Estimated by a model fitted to DFT

MgAg(110)/ZnF2(110) interface
functional: surrogate r2SCAN+rVV10
remark: this method failed a lab check: work of separation
work of separation: 1.13 J/m²

LaSb(100)/NiTe2(0001) interface
functional: surrogate r2SCAN+rVV10
work of separation: 0.79 J/m²

I4/mmm TiAl3(001) on Fd-3m YPt2(100)
functional: surrogate r2SCAN+rVV10
work of separation: 3.97 J/m²

Sr(111) on top of α-silicon nitride-structured Si3N4(10−10)
functional: surrogate r2SCAN+rVV10
remark: this method failed its lab check
work of separation: 2.28 J/m²

Cs2HgO2(001)/cubic PbTiO3(100) interface
functional: surrogate r2SCAN+rVV10
work of separation: 0.36 J/m²

P42/mnm CrO2(100) on P41212 MgAs4(101)
functional: surrogate r2SCAN+rVV10
remark: this method failed a lab check: work of separation
work of separation: 1.04 J/m²

RbErO2(10-14)/ThO2(111) interface
functional: surrogate r2SCAN+rVV10
work of separation: 0.93 J/m²

Fe(110) on top of Ta2O5(100)
functional: surrogate r2SCAN+rVV10
remark: this method failed a lab check: a work of adhesion's change between two substrates
work of separation: 1.62 J/m²